Predictions of a model fitted to DFT for real and hypothetical materials

Calculations on amorphous Ta₂O₅–HfO₂–ZrO₂ (48.1 mol% Ta₂O₅, 26.7 mol% HfO₂, 25.2 mol% ZrO₂) with ML-r²SCAN+rVV10 (remark: a learned potential made the glass) yield a volumetric mass density of 7.63 g/cm3.
Calculations on amorphous Ta₂O₅–HfO₂–ZrO₂–BaO (28.2 mol% Ta₂O₅, 35.9 mol% HfO₂, 23.1 mol% ZrO₂, 12.8 mol% BaO) with ML-r²SCAN+rVV10 (remark: a learned potential made the glass) yield a volumetric mass density of 7.58 g/cm3.
With ML-r²SCAN+rVV10, we obtain for amorphous Ge45As18Se37 (remark: a learned potential made the glass) a volumetric mass density of 4.81 g/cm3.
Calculations on amorphous SiO₂–HfO₂–Al₂O₃ (42.8 mol% SiO₂, 41.6 mol% HfO₂, 15.6 mol% Al₂O₃) with ML-r²SCAN+rVV10 (remark: a learned potential made the glass) yield a volumetric mass density of 5.11 g/cm3.
With ML-r²SCAN+rVV10, we obtain for amorphous Mg₀.₅₄Si₀.₃₈Ba₀.₀₈O₀.₈₂N₀.₃₇ (remark: a learned potential made the glass) a volumetric mass density of 3.22 g/cm3.
Calculations on amorphous Zr₄₆Te₃₈Se₁₆ with ML-r²SCAN+rVV10 (remark: a learned potential made the glass) yield a volumetric mass density of 6.02 g/cm3.
With ML-r²SCAN+rVV10, we obtain for amorphous SiO₁.₁₃N₀.₅₈ (remark: a learned potential made the glass) a volumetric mass density of 2.56 g/cm3.
Calculations on Fe₆₃B₁₄Si₁₃Ni₁₀ glass with ML-r²SCAN (remark: a learned potential made the glass) yield a volumetric mass density of 7.09 g/cm3.
Calculations on Ti₆₆Mo₃₄ glass with ML-r²SCAN (remark: a learned potential made the glass) yield a volumetric mass density of 6.41 g/cm3.
With ML-r²SCAN+rVV10, we obtain for amorphous K₂O-Ta₂O₅-Nb₂O₅ (molar ratio 82:14:4) (remark: a learned potential made the glass) a volumetric mass density of 3.96 g/cm3.
With ML-r²SCAN+rVV10, we obtain for amorphous SiO₂-ZrO₂-TiO₂ (molar ratio 50:31:19) (remark: a learned potential made the glass) a volumetric mass density of 3.42 g/cm3.
Calculations on amorphous Si₀.₅₉Li₀.₄₁O₁.₂₈N₀.₀₇ with ML-r²SCAN+rVV10 (remark: a learned potential made the glass) yield a volumetric mass density of 2.39 g/cm3.
Calculations on amorphous Si₀.₅₄Nb₀.₃₃Ca₀.₁₃O₁.₅₃N₀.₃₄ with ML-r²SCAN+rVV10 (remark: a learned potential made the glass) yield a volumetric mass density of 3.40 g/cm3.
Calculations on amorphous In₅₃Te₂₄Ge₁₈As₅ with ML-r²SCAN+rVV10 (remark: a learned potential made the glass) yield a volumetric mass density of 6.19 g/cm3.
With ML-r²SCAN+rVV10, we obtain for amorphous S₄₉As₃₀Ge₂₁ (remark: a learned potential made the glass) a volumetric mass density of 3.35 g/cm3.
Calculations on W₅₇P₂₀Ti₁₉Ta₄ glass with ML-r²SCAN (remark: a learned potential made the glass) yield a volumetric mass density of 13.62 g/cm3.